Calculated results with some random noise added

approximate HSE06 predicts that a Cu_i-Sr_Hf pair in monoclinic HfO2 has a donor level (+/0) above E_v of 0.71 eV. approximate HSE06 gives a C_N-As_N pair in GaN an E_b (energy cost of separating the pair) for neutral pair from neutral constituents of 0.73 eV. approximate HSE06 gives a Ti_Si-Al_Si pair in beta-Si3N4 a double acceptor level (-/2-) above E_v of 4.16 eV.